Surrogate-model predictions

We ran surrogate r2SCAN+rVV10 on Fm-3m Al(100) on I4/mmm MoSi2(101) and found that its work of separation (WoS) is 2.51 J/m^2.
When TaP(101) on a Sr₂Sn(001) substrate is calculated with surrogate r2SCAN+rVV10 (remark: this method failed a lab check: work of separation), the work of separation (WoS) is 1.78 J/m^2.
When CuInSe₂(101) on an AgGaSe₂(101) substrate is calculated with surrogate r2SCAN+rVV10, the work of separation (WoS) is 0.74 J/m^2.
When Mo(111) on a CoPt(100) substrate is calculated with surrogate r2SCAN+rVV10, the work of separation (WoS) is 4.72 J/m^2.
When Zr₅Si₃(10-10) on a Ba₃SnO(110) substrate is calculated with surrogate r2SCAN+rVV10, the work of separation (WoS) is 1.44 J/m^2.
When ThIr₅(0001) on a MnPS₃(001) substrate is calculated with surrogate r2SCAN+rVV10 (remark: this method failed a lab check: work of separation), the work of separation (WoS) is 1.78 J/m^2.
When Hf(0001) on a Pd₇Se₂(001) substrate is calculated with surrogate r2SCAN+rVV10, the work of separation (WoS) is 4.33 J/m^2.
We ran surrogate r2SCAN+rVV10 on Pmmn Cu3Al(001) on R-3m Bi3Se4(0001) and found that its work of separation (WoS) is 1.23 J/m^2.
We ran surrogate r2SCAN+rVV10 on BaAgP(0001) on a SnTe(111) substrate and found that its work of separation (WoS) is 1.37 J/m^2.
When W₂C(101) on a BaSiF₆(11-20) substrate is calculated with surrogate r2SCAN+rVV10 (remark: this method failed a lab check: work of separation), the work of separation (WoS) is 0.56 J/m^2.
We ran surrogate r2SCAN+rVV10 on ZrNi₃(10-10) on a Gd₂BiO₂(001) substrate and found that its work of separation (WoS) is 2.79 J/m^2.
We ran surrogate r2SCAN+rVV10 on Fm-3m Al(111) on P63/mmc CrSb(0001) and found that its work of separation (WoS) is 2.16 J/m^2.
We ran surrogate r2SCAN+rVV10 on VNi₃(101) on a CrB(111) substrate and found that its work of separation (WoS) is 5.01 J/m^2.
We ran surrogate r2SCAN+rVV10 on Li₃Sb(100) on a Ca₃PN(110) substrate and found that its work of separation (WoS) is 1.18 J/m^2.
When Pd₅B₂(100) on a Mo₂B(101) substrate is calculated with surrogate r2SCAN+rVV10, the work of separation (WoS) is 3.92 J/m^2.
We ran surrogate r2SCAN+rVV10 on Fm-3m Ag(110) on P63/mmc Cr2AlC(0001) and found that its work of separation (WoS) is 2.69 J/m^2.
When P6/mmm SrPd5(10-10) on I41/amd Mo2N(100) is calculated with surrogate r2SCAN+rVV10, the work of separation (WoS) is 3.37 J/m^2.
When AgIn₅Se₈(001) on an orthorhombic SrZrO₃(010) substrate is calculated with surrogate r2SCAN+rVV10, the work of separation (WoS) is 0.66 J/m^2.
When Cu(100) on a LaZn₅(10-10) substrate is calculated with surrogate r2SCAN+rVV10, the work of separation (WoS) is 2.76 J/m^2.
When Cu(100) on a SnSe(100) (Pnma) substrate is calculated with surrogate r2SCAN+rVV10 (remark: this method failed a lab check: work of separation), the work of separation (WoS) is 1.2 J/m^2.
We ran surrogate r2SCAN+rVV10 on Cu₂ZnGeTe₄(001) on a ScNiSb(100) substrate and found that its work of separation (WoS) is 1.86 J/m^2.
We ran surrogate r2SCAN+rVV10 on bcc W(110) on a MgCl₂(0001) substrate (remark: this method failed a lab check: work of separation) and found that its work of separation (WoS) is 0.18 J/m^2.
When Nb₅Te₄(110) on a ZrSiS(001) substrate is calculated with surrogate r2SCAN+rVV10, the work of separation (WoS) is 0.47 J/m^2.
When LaMg(110) on a Ta₂Se₃(10-1) substrate is calculated with surrogate r2SCAN+rVV10, the work of separation (WoS) is 1.53 J/m^2.
We ran surrogate r2SCAN+rVV10 on TlCl(110) on a SiS₂(010) substrate and found that its work of separation (WoS) is 0.23 J/m^2.
When I4/mcm Hf2Si(211) on Fm-3m Ag(100) is calculated with surrogate r2SCAN+rVV10, the work of separation (WoS) is 2.64 J/m^2.
When MoN(10-10) on a SrNb₄O₆(001) substrate is calculated with surrogate r2SCAN+rVV10, the work of separation (WoS) is 1.78 J/m^2.
When the CuAu(101)/ZnWO₄(010) interface is calculated with surrogate r2SCAN+rVV10 (remark: this method failed a lab check: a work of adhesion's change between two substrates), the interfacial cleavage energy is 0.76 J/m^2.
When Pd(111) on Mo2C(110) (ζ-Fe2N structure) is calculated with surrogate r2SCAN+rVV10 (remark: this method has passed no lab check, and failed one on pairs that react), the interfacial cleavage energy is 4.21 J/m^2.
When Pnma Ni3B(011) on P6/mmm ThNi2(10-11) is calculated with surrogate r2SCAN+rVV10, the work of separation (WoS) is 3.91 J/m^2.
We ran surrogate r2SCAN+rVV10 on P63/mmc Mo2GaC(10-10) on Pnnm RuSb2(110) (remark: this method failed a lab check: work of separation) and found that its work of separation (WoS) is 1.3 J/m^2.
We ran surrogate r2SCAN+rVV10 on Im-3m Nb(111) on Cmc21 Si2N2O(110) (remark: this method failed a lab check: work of separation) and found that its work of separation (WoS) is 2.8 J/m^2.